# Properties predicted by machine learning for known or invented materials

ML-r2SCAN meta-GGA run on Al5Ga7 (C2/m, no. 12) finished: shear modulus = 11.6 GPa
ML-r2SCAN+rVV10 run on a-B0.93La0.07O0.26N0.83 (remark: a learned potential made the glass) finished: density = 2.79 g/cm³
ML-r2SCAN+rVV10 run on Pnma BaCu2Se2(001) on Pm-3m PrCd(111) (remark: this method failed a lab check) finished: work of separation = 2.57 J/m²
ML-r2SCAN+rVV10 run on In5Ni6SbTe5 (P3, no. 143) finished: bulk modulus = 91 GPa
ML-HSE06 hybrid DFT run on AlSb (P63mc, no. 186), Sb_Al (remark: further charges may be stable) finished: transition level above valence band (+1/0) = 0.76 eV
ML-HSE06+SOC run on HgTe/GaAs0.9375Sb0.0625 heterostructure on In0.25Ga0.75As(001) (remark: this method failed a lab check) finished: hole barrier from the first layer into the second = 0.75 eV
ML-r2SCAN meta-GGA run on ordered BeSe0.75S0.25 (R3m, no. 160) finished: mean linear thermal expansion at 300 K = 7.2 ppm/K
ML-r2SCAN with HSE06's shift run on a-Bi0.63Lu0.37O1.35N0.1 (remark: a learned potential made the glass; this method failed a lab check) finished: predicted Tauc gap = 2.98 eV
ML-r2SCAN+rVV10 run on CuRhO2 (10-14) grown on TaTe4 (100) (remark: this method failed a lab check) finished: work of separation = 1.02 J/m²
ML-HSE06+SOC run on AlSb/In0.8125Al0.1875As heterostructure on In0.55Ga0.45As(001) (remark: this method failed a lab check) finished: hole barrier from the first layer into the second = 0.49 eV
ML-r2SCAN meta-GGA run on Al8Be3Ga2Mg2Ru (P1, no. 1), (10-1) face finished: surface energy = 1.08 J/m²
ML-r2SCAN meta-GGA run on Ni7Zn12 (P-1) finished: plasma frequency = 4.79 eV
an ML model of a dielectric-dependent hybrid+SOC run on PbZr0.25Ti0.75O3/K0.5Ag0.5NbO3 heterostructure on Ba0.5Pb0.5TiO3(001) (remark: this method failed a lab check) finished: hole barrier from the first layer into the second = 0.57 eV
ML-r2SCAN meta-GGA run on Ca3HoPd4 (Im-3m, no. 229), neutral V_Ca, at the Ca-rich extreme finished: formation energy = 2.04 eV
ML-HSE06 hybrid DFT run on Sr16CuNi7Te8O48 (C2/m) finished: predicted band gap = 2.54 eV
ML-r2SCAN+rVV10 run on S4ScSe2V2 (R3m, no. 160) finished: formation energy = -1.17 eV per atom